- Fm-3m HfN(100) on Fd-3m TiW(100) [bcc (100)]: ML-r2SCAN+rVV10 (remark: this method failed a lab check) work of separation 4.19 J/m²
- P6/mmm LaCu2(10-10) on I-4 BAsO4(100): ML-r2SCAN+rVV10 (remark: this method failed a lab check) work of separation 3.23 J/m²
- Ag$_{2}$SO$_{4}$ (111) grown on La$_{2}$O$_{2}$S (0001): ML-r2SCAN+rVV10 (remark: this method failed a lab check) work of separation 0.95 J/m²
- Ba$_{4}$Sb$_{2}$O (001) grown on MoSe$_{2}$ (0001): ML-r2SCAN+rVV10 (remark: this method failed a lab check) work of separation 0.43 J/m²
- KH (110) grown on MoSe$_{2}$ (0001), lattice match 2: ML-r2SCAN+rVV10 (remark: this method failed a lab check) work of separation 0.25 J/m²
- I41/amd Sn(110) on R-3m Al4C3(0001): ML-r2SCAN+rVV10 (remark: this method failed a lab check) work of separation 0.57 J/m²
- SrTiO$_{3}$ (110) grown on Te (10$\bar{1}$0): ML-r2SCAN+rVV10 (remark: this method failed a lab check) work of separation 0.33 J/m²
- Li$_{2}$Se (110) grown on CaO (100), lattice match 2: ML-r2SCAN+rVV10 (remark: this method failed a lab check) work of separation 0.51 J/m²